Estimates for ideal, clean interfaces

Compound & Functional & W_sep [J m-2] \\
\hline
Pm-3m SmRh(111) on Fd-3m LaPt2(111) & surrogate r²SCAN+rVV10 & 3 \\